The following values are all machine-learning estimates of the named functional's results, rather than calculations or measurements. Some random noise has been added.

We consider an interstitial Ag atom held at a single Mg3V defect in silicon, for which the ML-HSE06 interstitial detachment energy (cost of moving the added interstitial far from the cluster, all species neutral) is 3.42 eV.
The ML-HSE06 prediction for the neutral complex binding energy of the Au_Ge substitutional defect as a nearest neighbour of interstitial C in SiGe (F-43m) is 0.8 eV.
This section concerns the first-neighbour pair formed by interstitial vanadium and the Mn interstitial in SiGe, ordered as zinc blende (the real alloy is random), whose complex binding energy (sum of the two neutral formation energies minus that of the neutral pair) in ML-HSE06 is about 1.3 eV.
Note that the ML-HSE06 pair binding energy for a complex of the Pt interstitial and Co substituting for Si at nearest-neighbour separation in SiGe (F-43m) (remark: all defects neutral) is 1.95 eV.
With ML-HSE06, the neutral-pair binding energy (positive when the pair is more stable than its separate neutral parts) for a defect pair in Si with Mo occupying one Si site next to interstitial Sc is about 2.01 eV.
If you need the attachment energy (one extra neutral interstitial joining a neutral cluster, positive if bound) for a cluster of four Al substituted next to a vacancy in germanium after capturing an extra C atom between lattice sites, ML-HSE06 gives 5.62 eV.
Density functional theory with ML-HSE06 puts the pair stabilization energy (energy saved by combining two neutral defects into a neutral complex) for an extra S atom between lattice sites and the Mg_Ge substitutional defect side by side in SiGe (F-43m) at about 2.2 eV.
The value we adopt for the ML-HSE06 neutral-pair binding energy (positive when the pair is more stable than its separate neutral parts) of a complex of one Sr atom in place of a host Si atom and Ru occupying one Ge site at nearest-neighbour separation in SiGe is 1.7 eV.
We consider a substitutional B atom paired with a single Ta atom replacing Ge at nearest-neighbour distance in germanium, for which the ML-HSE06 neutral-pair binding energy is 1.7 eV.
